Within ML-r2SCAN+U, Eu2ZnF8 (C2/m) is found to have a Poisson's ratio σ of 0.334.
Sc$_4$Ni$_3$Au (R$\bar{3}$m) was studied in ML-r2SCAN, where its Poisson's ratio σ equals 0.337.
Within ML-r2SCAN, Ba$_2$TeO$_5$ (P1) is found to have a Poisson's ratio σ of 0.309.
Within ML-r2SCAN, Nb$_{12}$InSi$_4$C$_6$Bi (P$\bar{6}$) is found to have a Poisson's ratio σ of 0.284.